Rough figures, taken from calculations and perturbed at random

4H-SiC, H atom at an interstitial site
functional: approximate HSE06
+1/-1 charge-state transition energy above the VBM: 2.01 eV

sapphire (Al2O3), Mg_Al substitution next to N on the O site
functional: approximate HSE06
remark: Mg_Al–N_O(-2) is lower with its parts further apart
position of the -1/-2 level above the VBM: 4 eV

monoclinic HfO2 [P21/c], Lu_Hf-Nb_Hf complex
functional: approximate HSE06
-1/-2 thermodynamic level (from VBM): 4.76 eV

Hf0.5Zr0.5O2 in hafnia's polar orthorhombic form, with Hf and Zr in alternate (001) planes, vacant Hf site next to the V_O defect
functional: approximate HSE06
remark: v_Hf–v_O(-4) may not be converged
energy of the -3/-4 transition above the valence band top: 5.31 eV